Rough figures, taken from calculations and perturbed at random

* alpha-Al2O3 (space group R-3c), La-on-Al substitution and Cl substituting for O side by side: approximate HSE06 +2/+1 thermodynamic level (from VBM) 0.78 eV